Calculated results with some random noise added

corundum (Al2O3), nitrogen-for-oxygen substitution (N_O) by approximate HSE06 => trap level E_t − E_v (3+/2+) 1.6 eV